Surrogate-model predictions for materials that may not exist

Calculations on Al6 Dy9 Ni27 Pt1 (P-43m, cubic) with ML-r2SCAN yield a free-carrier plasma frequency of 1.9 eV.
With ML-r2SCAN, we obtain for Sn2Pt9Ag (P4/mmm) a free-carrier plasma frequency of 3.8 eV.